Estimates, from a fitted model

Example 2.3. Ca2.958La0.6Fe0.099Mn0.003Si3Al1.34O12 has an ML-estimated room-temperature thermal conductivity of 3.38 W/m·K.